Values estimated by a neural network for possibly hypothetical materials.

1. BaP<sub>2</sub>Zn<sub>4</sub> in P4<sub>2</sub>/mnm: ML-r2SCAN bulk elastic modulus 69 GPa
2. non-crystalline Ge<sub>0.45</sub>Al<sub>0.3</sub>Hf<sub>0.25</sub>O<sub>x</sub>: ML-r2SCAN (remark: a learned potential made the glass) low-frequency dielectric constant 10.3
3. non-crystalline Sb<sub>0.46</sub>S<sub>0.34</sub>B<sub>0.2</sub>: ML-r²SCAN+rVV10 (remark: a learned potential made the glass) E<sub>form</sub> -0.23 eV atom⁻¹
4. amorphous Si87Mo13 oxynitride with 53% N: ML-r²SCAN+rVV10 (remark: a learned potential made the glass) ρ 3.20 g/cc
5. LaNiTe<sub>2</sub> in P-3m1: ML-PBEsol room-temperature resistivity 72 μΩ·cm
6. orthorhombic indium(I) bromide (010)/rhombohedral antimony telluride (0001) heterostructure: ML-r²SCAN+rVV10 with HSE06 band edges VBO (InBr − Sb<sub>2</sub>Te<sub>3</sub>) 0.17 eV
7. Ba<sub>5</sub>W<sub>8</sub>Te<sub>22</sub> in P6<sub>3</sub>/m: ML-r²SCAN+U effective hole mass 1.69 m_0
8. (111)-oriented ZrPt<sub>2</sub>Zn surface in Fm-3m: ML-r2SCAN surface energy per unit area 1.42 J/m2
9. InAs<sub>1−x</sub>P<sub>x</sub> (x = 0.375)/In<sub>0.25</sub>Al<sub>0.6875</sub>Ga<sub>0.0625</sub>As heterostructure, strained to InP (001): ML-HSE06 + SOC (remark: this method failed a lab check) VBO (InAs<sub>0.625</sub>P<sub>0.375</sub> − In<sub>0.25</sub>Al<sub>0.6875</sub>Ga<sub>0.0625</sub>As) 0.22 eV
10. Sc2Ge2O7 in P21/c, O migration by the interstitial mechanism, charge: 2, path: the easiest: ML-HSE06 on a learned potential's paths activation barrier for hopping 0.94 eV
11. Sr2Mn2Co2OsRuO12 in R-3m: ML-r²SCAN+U shear modulus 58 GPa
12. cubic copper(110) deposited on cubic beryllium sulfide (110): ML-r²SCAN+rVV10 with HSE06 band edges (remark: this method failed a lab check) Schottky barrier Φ<sub>n</sub> 1.58 eV
13. (10-11)-oriented FeZn<sub>3</sub> surface in P-6m2: ML-r2SCAN surface energy per unit area 1.28 J/m2
14. Ag<sub>3</sub>Pd<sub>3</sub>AlO<sub>8</sub> in C2/m: ML-r2SCAN plasma energy ħω_p 1.34 eV
15. (111)-oriented Li<sub>2</sub>Be<sub>2</sub>O<sub>3</sub> surface in C2/c: ML-r2SCAN E<sub>vac</sub> − E<sub>VBM</sub> 5.20 eV
16. amorphous Al61Si39 oxynitride with 47% N: ML-r²SCAN+rVV10 (remark: a learned potential made the glass) ρ 3.01 g/cc
17. Cu<sub>3</sub>H<sub>27</sub>C<sub>19</sub>N<sub>11</sub>O<sub>7</sub> in P4/m: ML-r²SCAN+rVV10 (remark: without LO-TO splitting) ω<sub>max</sub>(Γ) 3483 cm-1
18. non-crystalline P<sub>0.44</sub>Te<sub>0.29</sub>In<sub>0.27</sub>: ML-r²SCAN with HSE06's shift (remark: a learned potential made the glass; this method failed a lab check) estimated optical band gap E<sub>g</sub> from the Tauc plot 0.81 eV
19. a-Ni<sub>0.78</sub>Ir<sub>0.16</sub>B<sub>0.06</sub> (2.921 g/cm3): ML-r²SCAN+rVV10 (remark: a learned potential made the glass) E<sub>form</sub> 0.32 eV atom⁻¹
20. rhombohedral copper aluminum oxide (01-12)/cubic boron nitride (110) heterostructure: ML-r²SCAN+rVV10 with HSE06 band edges VBO (CuAlO<sub>2</sub> − BN) 1.14 eV
21. Hg3Zn3Se4S2 in I-42d: ML-r²SCAN+rVV10 shear modulus 20.0 GPa
22. β-Al<sub>1.25</sub>In<sub>0.5</sub>Ga<sub>0.25</sub>O<sub>3</sub>/β-(Al<sub>x</sub>Ga<sub>1−x</sub>)<sub>2</sub>O<sub>3</sub> (x = 0.375) heterostructure, strained to β-Al<sub>1.5</sub>In<sub>0.5</sub>O<sub>3</sub> (010): an ML model of a dielectric-dependent hybrid + SOC (remark: this method failed a lab check) VBO (β-Al<sub>1.25</sub>In<sub>0.5</sub>Ga<sub>0.25</sub>O<sub>3</sub> − β-Al<sub>0.75</sub>Ga<sub>1.25</sub>O<sub>3</sub>) -0.18 eV
23. Hf4GaAl in P4/mcc: ML-r2SCAN shear modulus 69 GPa
24. Mg<sub>6</sub>Ga<sub>2</sub>P in P-1: ML-r2SCAN plasma energy ħω_p 4.35 eV
25. NiCu in Cmmm, one nickel and one copper atom with their lattice sites swapped, charge: 0: ML-r2SCAN close anti-site pair energy 0.06 eV
26. CoSb<sub>2</sub>F<sub>8</sub> in C2/m, neutral Co vacancy, Co-rich: ML-r²SCAN+U defect formation enthalpy ΔH<sub>f</sub> 4.42 eV
27. MgMoO4 in P2/c, (010) surface: ML-r²SCAN+U+rVV10 E<sub>vac</sub> − E<sub>VBM</sub> 7.26 eV
28. BiAsO4 in I41/amd: ML-r2SCAN static relative permittivity 32.5
29. amorphous Ta60Si28Y12 oxide: ML-r2SCAN (remark: a learned potential made the glass) E<sub>form</sub> -3.03 eV atom⁻¹
30. HfSiS–platinum ditelluride monolayer interface: ML-r²SCAN+rVV10 W<sub>ad</sub> (unrelaxed) 0.32 J/m2
31. MoSeS in R3m, Nb on the Mo site: ML-r²SCAN+rVV10 with HSE06 band edges (remark: further charges may be stable) acceptor ionization energy (0/1-) 0.05 eV
32. (20-21)-oriented LaPd<sub>2</sub>Cd<sub>3</sub> surface in P6/mmm: ML-PBEsol surface energy per unit area 1.01 J/m2